A fitted model's guesses for known or invented materials (not calculations)

When Cmcm CrB(010) on I-42m Cu2ZnGeSe4(001) is calculated with ML-r2SCAN+rVV10 with HSE06 band edges (remark: this method failed a lab check), the electron barrier is 0.24 eV.

We ran ML-r2SCAN+rVV10 with HSE06 band edges on an ErAs(100) contact to Y<sub>3</sub>TaO<sub>7</sub>(110) (remark: this method failed a lab check; 4f levels left out) and found that its electron barrier is 1.21 eV.

We ran ML-r2SCAN+rVV10 with HSE06 band edges on an Ag(111) contact to Rh<sub>2</sub>S<sub>3</sub>(100) (remark: this method failed a lab check) and found that its electron barrier is 0.52 eV.

When P-6m2 MoC(11-20) on P63/mmc SrCuAs(11-20) is calculated with ML-r2SCAN+rVV10 with HSE06 band edges (remark: this method failed a lab check), the electron barrier is 0.39 eV.

We ran ML-r2SCAN+rVV10 with HSE06 band edges on a BaMoO<sub>3</sub>(100) contact to NaBr(100) (remark: this method failed a lab check) and found that its electron barrier is 1.98 eV.

We ran ML-r2SCAN+rVV10 with HSE06 band edges on a Mg(0001) contact to CsH(100) (remark: this method failed a lab check) and found that its electron barrier is 1.22 eV.

When P4/mmm MnGa(001) on Pbcn BiVO4(001) is calculated with ML-r2SCAN+rVV10 with HSE06 band edges (remark: this method failed a lab check), the electron barrier is 0.40 eV.

We ran ML-r2SCAN+rVV10 with HSE06 band edges on an YZn(100) contact to NaI(110), coincidence cell 2 (remark: this method failed a lab check) and found that its electron barrier is 0.87 eV.

When a Rh<sub>2</sub>P(110) contact to InSe(0001) [P6<sub>3</sub>/mmc] is calculated with ML-r2SCAN+rVV10 with HSE06 band edges (remark: this method failed a lab check), the electron barrier is 0.01 eV.

When a Mo<sub>2</sub>GaC(0001) contact to CdF<sub>2</sub>(111), coincidence cell 3 is calculated with ML-r2SCAN+rVV10 with HSE06 band edges (remark: this method failed a lab check), the electron barrier is 0.34 eV.

We ran ML-r2SCAN+rVV10 with HSE06 band edges on Pm-3n Nb3Te(110) on I4/mmm Ca4Sb2O(001) (remark: this method failed a lab check) and found that its electron barrier is 0.25 eV.

When an Ag<sub>2</sub>F(01-11) contact to ZnSnSb<sub>2</sub>(100) is calculated with ML-r2SCAN+rVV10 with HSE06 band edges (remark: this method failed a lab check), the electron barrier is 0.37 eV.

We ran ML-r2SCAN+rVV10 with HSE06 band edges on a Ni<sub>3</sub>Se<sub>2</sub>(10-11) contact to Mg<sub>4</sub>Nb<sub>2</sub>O<sub>9</sub>(0001) (remark: this method failed a lab check) and found that its electron barrier is 3.05 eV.

When an Au(111) contact to BaCO<sub>3</sub>(001) [Pbam] is calculated with ML-r2SCAN+rVV10 with HSE06 band edges (remark: this method failed a lab check), the electron barrier is 4.71 eV.

When a LiGa(111) contact to Ta<sub>2</sub>O<sub>5</sub>(100) is calculated with ML-r2SCAN+rVV10 with HSE06 band edges (remark: this method failed a lab check), the electron barrier is 0.27 eV.

When a Tb(10-10) contact to PbSe(100) is calculated with ML-r2SCAN+rVV10 with HSE06 band edges (remark: this method failed a lab check; 4f levels left out), the electron barrier is -0.05 eV.

When a W<sub>5</sub>Si<sub>3</sub>(101) contact to Si<sub>2</sub>N<sub>2</sub>O(110) is calculated with ML-r2SCAN+rVV10 with HSE06 band edges (remark: this method failed a lab check), the electron barrier is 3.88 eV.

When R-3m PdCoO2(01-15) on I4/mmm Ba2ZrO4(001) is calculated with ML-r2SCAN+rVV10 with HSE06 band edges (remark: this method failed a lab check), the electron barrier is 2.11 eV.

When a Pd(110) contact to Ta<sub>3</sub>N<sub>5</sub>(110) is calculated with ML-r2SCAN+rVV10 with HSE06 band edges (remark: this method failed a lab check), the electron barrier is 0.66 eV.

We ran ML-r2SCAN+rVV10 with HSE06 band edges on a TiAlN<sub>2</sub>(001) [rock salt (100)] contact to PbBi<sub>2</sub>S<sub>4</sub>(001) (remark: this method failed a lab check) and found that its electron barrier is -0.51 eV.

We ran ML-r2SCAN+rVV10 with HSE06 band edges on a Zn(10-10) contact to La<sub>2</sub>Si<sub>2</sub>O<sub>7</sub>(011) (remark: this method failed a lab check) and found that its electron barrier is 3.60 eV.

We ran ML-r2SCAN+rVV10 with HSE06 band edges on an IrO<sub>2</sub>(100) contact to LaN(100) (remark: this method failed a lab check) and found that its electron barrier is 0.21 eV.

We ran ML-r2SCAN+rVV10 with HSE06 band edges on Fm-3m TaN(100) on F-43m BP(111)B (remark: this method failed a lab check) and found that its electron barrier is 1.38 eV.

We ran ML-r2SCAN+rVV10 with HSE06 band edges on an IrO<sub>2</sub>(100) contact to MnTe(0001) (remark: this method failed a lab check) and found that its electron barrier is 1.16 eV.